Surrogate-model predictions

I4/m Zr5Te4(100) on Fm-3m K2O(110) by ML-estimated r2SCAN+rVV10 (remark: this method failed a lab check: work of separation) → ideal work of separation (W_sep) 0.93 J/m^2
Fm-3m NdSb(100) on Fm-3m CeO2(111) by ML-estimated r2SCAN+rVV10 (remark: this method failed a lab check: work of separation) → ideal work of separation (W_sep) 1.17 J/m^2
P4/mmm MnGa(001) on Cmcm TaB(111) by ML-estimated r2SCAN+rVV10 → ideal work of separation (W_sep) 4.33 J/m^2
Sc2C(0001) on PtCoO2(11-20) by ML-estimated r2SCAN+rVV10 → ideal work of separation (W_sep) 4.32 J/m^2